| Crystal | Symmetry | Case | Method | Result |
|---|---|---|---|---|
| ZrNbO4 | C2/c | - | ML-r2SCAN meta-GGA | predicted E_g 0.34 eV |
| bcc Cr | - | ruthenium dissolved at low concentration | ML-r2SCAN meta-GGA | E_sol relative to the pure solute element 0.41 eV |